Estimates for ideal, clean interfaces

| formula | functional | remark | result |
|---|---|---|---|
| Pnma NiGe(001)/Fm3̄m Co₂MnGe(111) | surrogate r2SCAN+rVV10 | - | ideal work of separation (W_sep) 3.74 J/m^2 |
| Ru(0001) on Ca-ended CaSnO3(010) (orthorhombic perovskite structure) | surrogate r2SCAN+rVV10 | this method failed a lab check: a work of adhesion's change between two substrates | separation work 1.16 J/m^2 |
| R3̄ CaSnF₆(011̄2)/Pnma SrSnO₃(001) | surrogate r2SCAN+rVV10 | - | ideal work of separation (W_sep) 1.2 J/m^2 |
| I-43d Y2C3(100) on Pnma ZrGe(110) | surrogate r2SCAN+rVV10 | - | ideal work of separation (W_sep) 2.1 J/m^2 |
| Fm-3m Ca(110) on P63/mmc LiO(11-20) | surrogate r2SCAN+rVV10 | this method failed a lab check: work of separation | ideal work of separation (W_sep) 3.8 J/m^2 |
| Im3̄m V(100)/P4/mmm NbRu(101) | surrogate r2SCAN+rVV10 | - | ideal work of separation (W_sep) 4.53 J/m^2 |
| Fm3̄m Al(100)/Fm3̄m PbS(100) | surrogate r2SCAN+rVV10 | this method failed a lab check: work of separation | ideal work of separation (W_sep) 0.79 J/m^2 |
| P42/nmc ZrO2(100) on I4/mmm Ba4Sb2O(001) | surrogate r2SCAN+rVV10 | - | ideal work of separation (W_sep) 1.23 J/m^2 |
| P6₃/mmc Re(101̄1)/P2₁/m ZrS₃(001) | surrogate r2SCAN+rVV10 | this method failed a lab check: work of separation | ideal work of separation (W_sep) 2.38 J/m^2 |
| I4/mcm Zr2Ni(101) on I4/mmm In(101) | surrogate r2SCAN+rVV10 | - | ideal work of separation (W_sep) 2.7 J/m^2 |
| Im3̄m Nb(110)/I4₁md NbAs(101) | surrogate r2SCAN+rVV10 | - | ideal work of separation (W_sep) 3.79 J/m^2 |
| Im-3m Nb(111) on I41/amd Sn(110) | surrogate r2SCAN+rVV10 | - | ideal work of separation (W_sep) 3.21 J/m^2 |
| V-terminated V₂AlC(0001) covered by Ca(111) | surrogate r2SCAN+rVV10 | this method has passed no lab check, and failed one on pairs that react | separation work 2.29 J/m^2 |
| Fd-3m C(110) on Fm-3m Cs2TeCl6(111) | surrogate r2SCAN+rVV10 | - | ideal work of separation (W_sep) 0.26 J/m^2 |
| I4/mcm Ta5Ge3(110) on P4/mmm K2PdCl4(100) | surrogate r2SCAN+rVV10 | this method failed a lab check: work of separation | ideal work of separation (W_sep) 1.35 J/m^2 |
| I4/mcm Co₂B(101)/Pn3̄m Ag₂O(110) | surrogate r2SCAN+rVV10 | this method failed a lab check: work of separation | ideal work of separation (W_sep) 2.51 J/m^2 |